Within ML-r2SCAN meta-GGA, Vac_O (q = 0) in monoclinic BVO (BiVO4) (C2/c) (O-rich) is found to have a formation energy E_f of 3.94 eV.

an I-42d AgAlSe2(103)/R-3 MgPdF6(01-12) junction was studied in ML-r2SCAN+rVV10 with HSE06 band edges, where its valence-band edge of AgAlSe2 above that of MgPdF6 equals 3.19 eV.

rhombohedral Ca8 Sb6 Sr1 (R-3) was studied in ML-HSE06 hybrid DFT, where its predicted energy band gap equals 1.58 eV.

the LaAl0.25Y0.75O3/PbHfO3 interface, coherently strained to (001)-oriented Ba0.5Pb0.5Sn0.5Ti0.5O3 was studied in an ML model of a dielectric-dependent hybrid with spin–orbit coupling (remark: this method failed a lab check), where its conduction-band edge of PbHfO3 above that of LaAl0.25Y0.75O3 equals -2.64 eV.

Zr_Ga in orthorhombic Ga4 In1 Sb5 (Imm2) (in the growth that favours it most) was studied in ML-r2SCAN+rVV10 with HSE06 band edges (remark: further charges may be stable), where its ΔHf (EF = E_VBM + Eg/2) equals 2.06 eV.

Within ML-r2SCAN+rVV10, the (001) surface of monoclinic Al3 As10 Ga3 Ge6 Mg6 (P21) is found to have an ionization potential (IP) of 4.62 eV.

Pb(001) on MgSiN2(010) (β-NaFeO2 structure) was studied in ML-r2SCAN+rVV10 with HSE06 band edges, where its Schottky barrier height for electrons equals 2.92 eV.

The (10-10) surface of hexagonal Ag2 Al3 Ca1 (P6/mmm) was studied in ML-RPBE, where its adsorption energy of atomic hydrogen at the GGA-RPBE level equals -0.32 eV.

Within ML-r2SCAN meta-GGA, a HfNi2Ga contact on BP(110) is found to have an interfacial energy γ of 1.30 J m⁻².

a PdTe contact on InP(001) was studied in ML-r2SCAN with HSE06 band edges (remark: this method failed a lab check), where its Schottky barrier height for electrons equals 0.53 eV.

In0.98Zn0.02O1.49 glass was studied in ML-r2SCAN meta-GGA (remark: a learned potential made the glass), where its ε(0) equals 16.0.

Mo2N(100) with a Ni(111) overlayer was studied in ML-r2SCAN+rVV10 (remark: this method failed a lab check), where its work of separation equals 3.85 J m⁻².

Within ML-r2SCAN+U and HSE06, KFeF3 (Cmmm) is found to have an electronic contribution to the dielectric constant of 2.22.

The (0001) surface of hexagonal In1 Pd6 Sc1 (P63/mmc) was studied in ML-r2SCAN meta-GGA, where its vacuum work function equals 4.64 eV.

The (102) surface of tetragonal Ag1 Mg1 Se4 Tl1 Zn1 (P-42c) was studied in ML-r2SCAN meta-GGA, where its surface energy γ equals 0.39 J m⁻².

V_Sr in tetragonal As1 F1 Sr1 Zn1 (P4/nmm) was studied in ML-HSE06 hybrid DFT (remark: further charges may be stable), where its charge-state transition level (-/0) referenced to the VBM equals 0.01 eV.